Estimates, from a fitted model

# ML-estimated lattice constant [Å]; ML-estimated bulk modulus [GPa]; ML-estimated average volume per atom [Å³ per atom]; ML-estimated Debye temperature θ_D [K]; ML-estimated heat conductivity [W/(m K)]
hexagonal Fe$_{2.25}$Mn$_{0.3}$Sn$_{0.75}$N$_{0.7}$ (space group No. 194) = 4.364, 155, 12.08, 343, 5.1
rhombohedral LiV$_{0.4}$Fe$_{1.6}$PS$_2$O$_{12}$ (space group No. 167) = 8.38, 58, 11.94, 479, 3.03
Fe3Sb7 (space group Im-3m) = 8.73, 91, 20.7, 316, 3.55
Sc2GeSe (space group P63/mmc) = 3.936, 77, 20.7, 381, 12.9
hexagonal SmZn$_3$Ni$_2$ (space group No. 191) = 5.724, 105, 15.86, 333, 29.6
rhombohedral NiCl$_{1.02}$Br$_{0.98}$ (space group No. 166) = 3.697, 21.4, 22.4, 188, 3.01
TeP (space group P63/mmc) = 4.338, 35.5, 24.8, 208, 2.28
hexagonal Si$_4$B$_3$Ir$_7$ (space group No. 176) = 7.38, 261, 12.23, 307, 17.3
cubic Yb$_4$Al$_6$Ru$_7$ (space group No. 229) = 6.88, 142, 16.68, 291, 13.5
cubic Mn$_{0.6}$Ni$_{0.4}$ (space group No. 225) = 4.551, 103, 12.88, 394, 30.1
tetragonal Eu$_4$Si$_2$S$_3$O$_7$ (space group No. 141) = 7.29, 113, 15.08, 363, 3.67
tetragonal KSmTe$_4$ (space group No. 125) = 6.95, 29.4, 34.5, 177, 1.01
hexagonal CaNi$_4$W (space group No. 191) = 5.943, 157, 14.11, 362, 19.7
cubic Li$_{1.01}$Mn$_{1.67}$Zn$_{0.128}$Cu$_{0.192}$O$_4$ (space group No. 227) = 9.09, 134, 9.90, 525, 3.97
Cd1.91Ag2.09 (space group Fm-3m) = 3.872, 81, 18.39, 189, 151
trigonal BaRbAlF$_6$ (space group No. 163) = 7.08, 42.1, 15.82, 299, 1.56